Nb6Si9Ge7B3P3 in P-6m2, no. 187; ML-r2SCAN; estimated band gap: 0.00 eV
Sr5Ga6O14 in P21/c, no. 14, gallium-site platinum; ML-r2SCAN with HSE06 band edges (remark: further charges may be stable); ε(+/0) − Ev: 2.59 eV
CdP2 in P43212, no. 96, phosphorus-site carbon; ML-HSE06 (remark: further charges may be stable); acceptor ionization energy (0/-): 0.58 eV
(120)-oriented Zr3Ge surface in P42/n, no. 86; ML-r2SCAN; surface energy: 1.83 J/m²